These calculated values have been blurred a little, so none is exact

## 4H-silicon carbide, vanadium-for-Si substitution next to the H interstitial
approximate HSE06 results
transition level above valence band (+1/0): 1.27 eV